All results below come from a machine-learned surrogate that estimates what the named method would give; none is a calculation or measurement. Some random noise has been added.

Using ML-r2SCAN, we find that the relaxed work of separation (cost per unit area of detaching the film, with the impurity on the more favourable face) for AgMg(110) on TiSi-ended Mn5Si3-type Ti5Si3(10-11) with 9.0 F atoms per square nanometre between them (remark: not checked against measurements) is about 1.3 J/m².
For the interfacial work of separation (both surfaces relaxed, impurity retained by the one that binds it more strongly) of the TiN(001)/pseudobrookite-type Ta3N5(110) stack with 2.7 atoms/nm² of C between the layers (remark: this method failed its lab check), ML-r2SCAN+rVV10 yields 1.5 J/m².
The ML-r2SCAN functional places the interface segregation energy (referenced to the dopant inside the semiconductor, negative if the best interface site attracts it) for C at an interstitial site at the plane of contact between V3Ge and Si(110) (remark: an idealized interface) at about -2.07 eV.
For one B atom in an interstitial position located at the SiGe(001)/TiN (rock salt) boundary (remark: an idealized interface), the interfacial dopant segregation energy expected from ML-r2SCAN is -3.7 eV.
The defect binding energy (pair and separate parts all uncharged, positive means bound) that ML-HSE06 assigns to substitutional Cr directly beside substitutional Ta in silicon is about 2.7 eV.
Note that the ML-HSE06 binding energy (drop in energy from two distant neutral defects to one neutral pair) for a complex of one Bi atom in place of a host Si atom and the O_Si substitutional defect at nearest-neighbour separation in SiGe (F-43m) is 0.48 eV.
Within ML-r2SCAN, the relaxed work of separation for an overlayer of Zn(0001) on TaB(111) (CrB structure) with an amount of C equivalent to 1/4 ML at the buried interface (remark: not checked against measurements) comes to 1.81 J/m2.
The entry for a single Mg atom replacing Si sitting between the Na film and the Si(110) surface (remark: an idealized interface) records the ML-r2SCAN segregation energy per atom (most stable interface position minus a position inside the semiconductor) as -2.3 eV.
If you need the incremental interstitial binding energy for the C interstitial added to the Zn2V complex in Si (Fd-3m) (remark: all defects neutral), ML-HSE06 gives 4.30 eV.
The relaxed separation work that ML-r2SCAN+rVV10 assigns to ζ-Fe2N-type Mo2C(110) coated with Al(001), with 4.2e14 atoms/cm² of S at the boundary (remark: this method has passed no lab check, and failed one on pairs that react) is 1.6 J/m2.
When the AgMg(110)/rutile-type IrO2(100) interface after the addition of O impurities at 1.1e15 cm⁻² (remark: this method has passed no lab check, and failed one on pairs that react) is treated with ML-r2SCAN+rVV10, the relaxed adhesion energy (work per area to split the interface, minimized over which surface keeps the impurity) is about 2.7 J/m².
